Neural-network predictions for known or invented materials (not simulated directly).

When As2AuMoNa5Te2 in P1 is calculated with ML-hybrid DFT (HSE06), the predicted band gap is 0.7 eV.

We ran ML-r2SCAN+rVV10 on CsKDyUS5 in I41/a and found that its K_0 is 42 GPa.

We ran ML-DFT (r2SCAN) on the (101) face of Pt6Rh2V in C2/m and found that its surface energy γ is 2.1 J m⁻².

We ran ML-DFT (r2SCAN) on Ga3Mg2Rh in P63/mmc and found that its K_0 is 98 GPa.

When a niobium dopant on a titanium site (Nb_Ti) in MgO5Ti2 in Cmcm is calculated with ML-DD-RSH-CAM (remark: further charges may be stable), the donor level (0/+) above E_v is 4.8 eV.

When DyLaO3 in P-1 is calculated with ML-DFT (r2SCAN), the r2SCAN-BTE orientationally averaged lattice thermal conductivity at room temperature in the isotopically pure limit is 2.9 W/m-K.

We ran ML-r2SCAN with HSE06's shift on amorphous 37.9Al2O3–40SiO2–22.1TiO2 (mol%) (remark: a learned potential made the glass; this method failed a lab check) and found that its predicted E_Tauc is 4.4 eV.

We ran ML-r2SCAN+rVV10 on Pd3Ru2Sb5 in P-6 and found that its formation energy from the elements is -0.3 eV atom⁻¹.

When Cd2Zn9GeF24 in C2/m is calculated with ML-DFT (r2SCAN), the optical dielectric constant calculated with r2SCAN is 2.6.

We ran ML-r2SCAN with HSE06's shift on amorphous Si15Ge7Se59S19 (remark: a learned potential made the glass; this method failed a lab check) and found that its predicted E_Tauc is 1.9 eV.

When Na2La2O7 in P-1 is calculated with ML-r2SCAN+U, the K_0 is 68 GPa.

When the (0001) face of As2BeMgS6 in P-31c is calculated with ML-r2SCAN+rVV10, the ionization potential (IP) is 6.8 eV.

We ran ML-r2SCAN+rVV10 on BiLaPd in P63mc and found that its plasma energy is 0.7 eV.

When β-Al1.25In0.25Ga0.5O3/β-Al0.5In0.25Ga1.25O3 on β-Ga2O3(001) is calculated with an ML model of a dielectric-dependent hybrid + SOC (remark: this method failed a lab check), the conduction-band edge of β-Al0.5In0.25Ga1.25O3 above that of β-Al1.25In0.25Ga0.5O3 is -0.5 eV.

When amorphous Si0.7Sr0.3O0.523N0.785 is calculated with ML-r2SCAN with HSE06's shift (remark: a learned potential made the glass; this method failed a lab check), the predicted E_Tauc is 4.6 eV.

When a dilute Fe impurity in fcc Ga is calculated with ML-DFT (r2SCAN), the solution energy E_sol (elemental solute reference) is 0.3 eV.

We ran an ML model of a dielectric-dependent hybrid + SOC on LaScO3/PbTiO3 on SrTiO3(001) (remark: this method failed a lab check) and found that its conduction-band edge of PbTiO3 above that of LaScO3 is -2.8 eV.

When KAg2GaF6 in R-3 is calculated with ML-hybrid DFT (HSE06), the predicted band gap is 4.3 eV.

We ran ML-r2SCAN+rVV10 on C3N2Zr8 in C2/m and found that its formation energy from the elements is -1.2 eV atom⁻¹.

When double-layer Nb2Se3 is calculated with ML-r2SCAN+rVV10 (remark: this method failed a lab check), the work of separation is 0.37 J m⁻².

When AsCuNaO4 in P21/c is calculated with ML-DFT (r2SCAN), the predicted band gap is 1.4 eV.

When K2CdRb2Te5 in Cm is calculated with ML-r2SCAN+rVV10 (remark: without LO-TO splitting), the highest Γ-point phonon frequency is 174 cm⁻¹.

We ran ML-HSE06 + SOC on Al0.0625Ga0.9375As0.5625Sb0.4375/InP on a (001) GaAs0.625Sb0.375 substrate (remark: this method failed a lab check) and found that its valence-band edge of Al0.0625Ga0.9375As0.5625Sb0.4375 above that of InP is 0.8 eV.

We ran ML-DD-RSH-CAM on a native silver interstitial (Ag_i) in AgLaO10P2Y2 in P1 (remark: further charges may be stable) and found that its donor level (0/+) above E_v is 4.5 eV.

When Cmc21 Ag2GeS3(010)/Pnnm CaCl2(100) is calculated with ML-r2SCAN+rVV10 (remark: this method failed a lab check), the work of separation is 0.4 J m⁻².

We ran ML-r2SCAN on a learned potential's paths on Nb migration by the interstitial mechanism in Nb3Ga2 in P4/mbm (path: the easiest) and found that its migration barrier E_m is 0.4 eV.

We ran ML-r2SCAN+rVV10 on amorphous Sb27Ge11Si17Te45 (remark: a learned potential made the glass) and found that its gravimetric density is 5.2 g/cm3.

When amorphous Sn80B15Ca5 oxide is calculated with ML-DFT (r2SCAN) (remark: a learned potential made the glass), the ε_s is 13.

When monolayer MoSi2N4 contacted by ZrTe2 is calculated with ML-r2SCAN+rVV10, the work of separation without relaxation is 0.3 J m⁻².

We ran ML-r2SCAN+rVV10 with HSE06 band edges on an I4/mcm TiSb2(110)/Fd-3m La2Zr2O7(110) Schottky contact (remark: this method failed a lab check) and found that its Φ_Bn is 1.7 eV.

We ran ML-r2SCAN with HSE06 band edges on a palladium dopant on a sulfur site (Pd_S) in Ag3PS4 in Pmn21 (remark: further charges may be stable) and found that its donor level (0/+) above E_v is 0.5 eV.

We ran ML-r2SCAN+rVV10 on the (010) face of K4S4Zr in P-1 and found that its surface energy γ is 0.3 J m⁻².